Approximate values from a learned model for possibly hypothetical materials:

Formula  Symmetry  Theory  Conduction spin splitting coefficient α [eV Å]
Ba2YP3O11  P21/c  ML-r2SCAN+SOC  0.0000
Na<sub>6</sub>KI<sub>8</sub>  Pm, no. 6  ML-r2SCAN+SOC  0.1133